Learned estimates of DFT results (not calculations)

* CaPt2Ge2 [P4/nmm]: ML-r²SCAN ρλ along the worst axis 54 ×10⁻¹⁶ Ω m²
* Y₂Pt₃AgSi₄ (yttrium platinum silver silicide) [P4̄m2, #115]: ML-r²SCAN imaginary part of the interband dielectric function at 0.5 eV 41.2
* La₂Ge₃S₃ [R3̄, #148], I_{S} center, growth conditions giving the lowest defect formation energy: ML-r²SCAN with HSE06 band edges (remark: further charges may be stable) formation energy (charge 0, Fermi level at VBM) 1.86 eV
* intermetallic Ba₂Au₆AlZn [Immm, #71]: ML-r²SCAN lowest plasmon excitation energy 9.1 eV
* TlCa2Br5 [Immm]: ML-r²SCAN+rVV10 shifted to the HSE06 gap Abbe value 25.6
* Ta(110)/rhombohedral perovskite-structured LaAlO₃(101̄0): ML-r²SCAN+rVV10 (remark: this method failed a lab check) contact angle 111 deg
* CaLa4Rh5 [P4/mmm]: ML-r²SCAN lowest plasmon excitation energy 10.6 eV
* NaInGaAgSe4 [P-1]: ML-r²SCAN hole polaron binding energy 35 meV
* Sc13Ag2 [P-1]: ML-r²SCAN energy of cohesion 3.88 eV per atom
* intermetallic Ca₄CoRh₂Pt [R3̄m, #166]: ML-r²SCAN elastic constant C44 31.5 GPa
* Ag₈O₇ (silver oxide) [Cm, #8]: ML-r²SCAN Young's modulus of elasticity 38.1 GPa
* CsPS₄ [C2/c, #15]: ML-r²SCAN+rVV10 Young's modulus of elasticity 13.4 GPa
* Ni₂InNbO₆ (nickel indium niobium oxide) [R3, #146]: ML-r²SCAN+U shifted to the HSE06 gap real refractive index (589 nm) 2.22
* Y2Mg12O15 [P-4m2]: ML-r²SCAN+U volumetric mass density 3.88 g/cm³
* La6C2NP3 [C2/m]: ML-r²SCAN real permittivity ε′ at 633 nm 7.2
* BaScBS₄ [P2₁/m, #11]: ML-r²SCAN band-gap shift per unit pressure -3 meV/GPa